Crystal & Symmetry & Functional & Efficiency of an ideal solar cell 0.5 μm thick by direct absorption [%] \\
\hline
monoclinic Li₂UTiN₄ & P2/m, monoclinic & ML-r2SCAN shifted to the HSE06 gap & 14.8 \\
monoclinic LiBaCl₃ & P2₁/m, monoclinic & ML-r2SCAN+rVV10 shifted to the HSE06 gap & 0.0 \\
monoclinic BaLu₂BeO₅ & P2₁/c, monoclinic & ML-r2SCAN shifted to the HSE06 gap & 0.0 \\
rhombohedral K₈PuS₆ & R-3, rhombohedral & ML-r2SCAN shifted to the HSE06 gap & 17.0 \\